1. Sc2Ni2Ir2P3 in I4/mmm: ML-r²SCAN lowest bulk plasmon energy 20.6 eV